MnPt on amorphous SiO2 | ML-r²SCAN (remark: a learned potential made the glass) | work of separation with slabs frozen at the interface geometry 0.81 J/m2
amorphous Zr63Ti19Hf11Al7 oxide | ML-r2SCAN+rVV10 (remark: a learned potential made the glass) | volumetric mass density 5.59 g/cm³
orthorhombic Hg₂ZnS₃ (Cmc2₁), Hg-site La | ML-r2SCAN with HSE06 band edges (remark: further charges may be stable) | transition level ε(+/0) measured from the VBM 1.26 eV
Zr3Tl2Pb2Se7S3 (P21) | ML-r²SCAN | estimated energy gap 1.21 eV